Estimated by a model fitted to DFT

crystal  method  remark  W_sep [J/m²]
P4/mbm Nb3Si2(111) on Cmc21 Mg2PN3(100)  surrogate r²SCAN+rVV10  this method failed a lab check: work of separation  1.8
hexagonal Y5Ge3(0001) grown on trigonal BaMg2Bi2(0001)  surrogate r²SCAN+rVV10  this method failed a lab check: work of separation  2.1
cubic PtAl(100) grown on rhombohedral Ti5Al2C3(0001)  surrogate r²SCAN+rVV10  -  4
Au(111) on B-ended MgB2(0001) (aluminium diboride structure)  surrogate r²SCAN+rVV10  this method has passed no lab check, and failed one on pairs that react  2.9
cubic Ir2P(110) grown on tetragonal BaWO4(001)  surrogate r²SCAN+rVV10  this method failed a lab check: work of separation  0.6
rhombohedral Ti8C5(01-12) grown on tetragonal Sr3Ti2O7(001)  surrogate r²SCAN+rVV10  this method failed a lab check: work of separation  1.3
hexagonal Pt2B(0001) grown on W(110) (Pm-3n)  surrogate r²SCAN+rVV10  -  4.9
P63/mmc C(0001) on R-3m RbSmO2(10-14)  surrogate r²SCAN+rVV10  this method failed a lab check: work of separation  0.3